Calculated results with some random noise added

approximate DFT-HSE06 run on monoclinic HfO2 in P2_1/c, no. 14, sulfur–vacancy defect pair (S_O–V_Hf) (remark: the host may rearrange around S_O–v_Hf(+4); S_O–v_Hf(0) can rearrange into a lower defect; S_O–v_Hf can rearrange into a lower defect) finished: (0/4+) charge transition level above the VBM = 2.46 eV
approximate DFT-HSE06 run on 4H-SiC in P6_3mc, no. 186, vacancy–vacancy defect pair (V_C–V_Si) finished: (2-/-) charge transition level above the VBM = 2.62 eV